Rough figures, taken from calculations and perturbed at random

[approximate HSE06 hybrid DFT] 3C-SiC (F-43m, no. 216), O diffusing interstitially, q = 0 (remark: r2SCAN's barrier changed by +0.33 eV from the smaller supercell to the larger, so it may not be converged in the cell's size): migration barrier for 3D diffusion = 2.83 eV
[approximate HSE06 hybrid DFT] m-ZrO2, Sr on the Zr site paired with Ga on the Zr site: pairing energy (Ga_Zr′ + Sr_Zr′′ → (Ga_Zr-Sr_Zr)′′′, positive if bound) = 0.1 eV